Rough figures, taken from calculations and perturbed at random.

For a vacant oxygen site next to an aluminum substitutional on germanium in rutile GeO2 (P42/mnm), the metastable (0/1−) charge transition level above the VBM at the approximate r2SCAN meta-GGA level of theory is about 2.1 eV.
Method: approximate r2SCAN meta-GGA; property: metastable (1−/2−) charge transition level above the VBM; structure: an interstitial hydrogen atom next to a vacant zirconium site in zircon (ZrSiO4); value: 0.64 eV.
For reference, the approximate HSE06 hybrid DFT metastable (0/1−) charge transition level above the VBM for an interstitial hydrogen atom next to a silicon substitutional on hafnium in ZrHfO4 (Pc, alloy with ordered site occupancy) is 2.17 eV.
In this work, the metastable (1+/0) charge transition level above the VBM for an interstitial hydrogen atom next to an indium substitutional on zinc in ZnSe at the approximate HSE06 hybrid DFT level is 0.9 eV.
Checked the approximate r2SCAN meta-GGA metastable (4+/3+) charge transition level above the VBM for a sulfur substitutional on oxygen next to a nitrogen substitutional on oxygen in baddeleyite-type HfO2 (remark: the host may rearrange around N_O–S_O(+3); a level of N_O–S_O may be missing) and got about 0.31 eV.
System: a vacant gallium site next to a sulfur substitutional on oxygen in β-Ga2O3 (remark: S_O–v_Ga can rearrange into a lower defect); functional: approximate r2SCAN meta-GGA; metastable (2−/3−) charge transition level above the VBM: 2.53 eV.
We consider a hafnium substitutional on aluminum next to a carbon substitutional on aluminum in α-Al2O3 (remark: C_Al–Hf_Al(0) has rearranged away from the named sites), for which the approximate HSE06 hybrid DFT metastable (1+/0) charge transition level above the VBM is 4.22 eV.
We consider a sulfur substitutional on oxygen next to a nitrogen substitutional on oxygen in β-Ga2O3 (C2/m), for which the approximate HSE06 hybrid DFT metastable (4+/3+) charge transition level above the VBM is 0.89 eV.
Using approximate HSE06 hybrid DFT, we find that the metastable (3+/2+) charge transition level above the VBM for a nitrogen substitutional on oxygen next to a nitrogen substitutional on oxygen in ZrSiO4 (I41/amd) (remark: the host may rearrange around N_O–N_O(+3)) is about 2.00 eV.
Checked the approximate r2SCAN meta-GGA metastable (0/1−) charge transition level above the VBM for a vacant zinc site next to a sulfur substitutional on oxygen in ZnO (remark: S_O–v_Zn can rearrange into a lower defect) and got about 0.55 eV.
For the metastable (6+/5+) charge transition level above the VBM of a carbon substitutional on oxygen next to a barium substitutional on hafnium in m-HfO2 (remark: the host may rearrange around Ba_Hf–C_O(+6); Ba_Hf–C_O(+6) may not be converged), approximate r2SCAN meta-GGA yields about 0.31 eV.
In approximate r2SCAN meta-GGA, the metastable (1+/0) charge transition level above the VBM associated with As vacancy in zinc-blende AlAs (F-43m) is about 1.33 eV.
We consider a vacant zirconium site in monoclinic ZrO2 (remark: the host may rearrange around v_Zr(-1); v_Zr can rearrange into a lower defect), for which the approximate HSE06 hybrid DFT metastable (1−/2−) charge transition level above the VBM is about 1.54 eV.
Approximate r2SCAN meta-GGA | a zirconium substitutional on aluminum next to a carbon substitutional on aluminum in α-Al2O3 (R-3c) (remark: C_Al–Zr_Al(-2) has rearranged away from the named sites; the host may rearrange around C_Al–Zr_Al(-2)) | metastable (1−/2−) charge transition level above the VBM | about 4.6 eV
Turning to a nitrogen substitutional on oxygen next to a nitrogen substitutional on oxygen in ZnGaInO4 (P2/m, alloy with ordered site occupancy), the approximate HSE06 hybrid DFT metastable (1+/0) charge transition level above the VBM amounts to 2.0 eV.
Here the metastable (5+/4+) charge transition level above the VBM for a nitrogen substitutional on oxygen next to a germanium substitutional on gallium in monoclinic Ga2O3 (remark: Ge_Ga–N_O(+5) is lower with its parts further apart; Ge_Ga–N_O(+5) may not be converged) is given by approximate r2SCAN meta-GGA as about -0.41 eV.
Result for N on O's site in monoclinic HfO2 (P21/c), approximate PBE0 level, metastable (4+/3+) charge transition level above the VBM: about 2.31 eV.
